Properties predicted by machine learning for possibly hypothetical materials (not first-principles results):

Q: What does ML-r²SCAN give for Sc2WO6 (P4_2/mnm)?
A: The E_CB2 − E_CB1 is 0.1 eV.

Q: What does ML-r²SCAN give for BaGaIO6 (P312) (at 300 K)?
A: The median mean free path of heat carriers is 25 nm.